Within ML-r2SCAN on a learned potential's paths, interstitial Cu (Cu_i) diffusion in Cu2 Mg1 Zr1 [#225] (path: the easiest) is found to have an Em of 0.12 eV.
Ba migration by the vacancy mechanism in Ba2Ta6O15(SO3)2 [C2/m] (charge: 2, path: the easiest) was studied in ML-r2SCAN on a learned potential's paths, where its Em equals 2.84 eV.